Machine-learning estimates, not calculations

Fm-3m NbC(100) on P21/m Ir4Si5(001) / ML-r2SCAN+rVV10 / work of separation per unit area 2.54 J/m^2
Fm-3m Au(111) on P4_2/nmc Nb4O5(100) / ML-r2SCAN+rVV10 / work of separation per unit area 2.96 J/m^2
Im-3m Ta(110) on R-3c Al2O3(01-12) / ML-r2SCAN+rVV10 (remark: this method failed a lab check: work of separation) / work of separation per unit area 2.04 J/m^2
Pna2_1 MgGeN2(100) on C2/m HgCdO2(11-1) / ML-r2SCAN+rVV10 / work of separation per unit area 1.46 J/m^2
Pm-3n Nb3Pt(110) on C2/m TaSb2(001) / ML-r2SCAN+rVV10 / work of separation per unit area 3.8 J/m^2
P6_3/mmc Cr2AlC(0001) on Fm-3m K2SnCl6(100) / ML-r2SCAN+rVV10 (remark: this method failed a lab check: work of separation) / work of separation per unit area 0.62 J/m^2
Pm-3m ZrRh3(100) on Im-3m Nb(100) / ML-r2SCAN+rVV10 / work of separation per unit area 5.3 J/m^2
Pnma Ir3Si4(100) on Pnma Mg2SiO4(101) / ML-r2SCAN+rVV10 (remark: this method failed a lab check: work of separation) / work of separation per unit area 1.73 J/m^2
Fd-3m ScNi2(100) on Fm-3m LaSb(100) / ML-r2SCAN+rVV10 / work of separation per unit area 2.33 J/m^2
Cmcm CaPtO3(110) on Ama2 Sr2SnS4(010) / ML-r2SCAN+rVV10 / work of separation per unit area 1.05 J/m^2
Pm-3m TaIr3(111) on Pm-3m ScPt(111) / ML-r2SCAN+rVV10 / work of separation per unit area 3.77 J/m^2
P-3m1 Ti2O(10-10) on Fm-3m KCl(100) / ML-r2SCAN+rVV10 (remark: this method failed a lab check: work of separation) / work of separation per unit area 0.52 J/m^2
Pm-3m ErMg(100) on P-3m1 Tm2O2S(0001) / ML-r2SCAN+rVV10 (remark: this method failed a lab check: work of separation) / work of separation per unit area 2.39 J/m^2
I4/mmm TiH2(112) on P4/mmm PdHg(111) / ML-r2SCAN+rVV10 / work of separation per unit area 2.5 J/m^2
Immm CsS(101) on Fm-3m KF(100) / ML-r2SCAN+rVV10 / work of separation per unit area 0.19 J/m^2
R-3m Y2C(0001) on I4/mmm TiGa3(112) / ML-r2SCAN+rVV10 / work of separation per unit area 2.49 J/m^2